Machine-learning estimates for possibly hypothetical materials

Crystal, Functional, Remark, Schottky barrier Φ_n [eV]
ZnO(101̄0)/YB₂ interface, ML-r²SCAN with HSE06 band edges, this method failed a lab check, -0.19